Machine-learning estimates, not calculations

{"formula": "I4/mcm Cr5B3(001) on Fm-3m ThN(100)", "xc": "ML-r2SCAN+rVV10", "W_sep [J/m²]": 4.1}
{"formula": "P42/mnm TaO2(101) on P6/mmm YCo5(10-10)", "xc": "ML-r2SCAN+rVV10", "W_sep [J/m²]": 2.7}
{"formula": "Hf(0001) on B-ended W2B(001) (CuAl2 structure)", "xc": "ML-r2SCAN+rVV10", "remark": "this method has passed no lab check, and failed one on pairs that react", "W_sep [J/m²]": 4.9}
{"formula": "R-3m HgIn(01-12) on Pm-3m YPd3(110)", "xc": "ML-r2SCAN+rVV10", "W_sep [J/m²]": 2.7}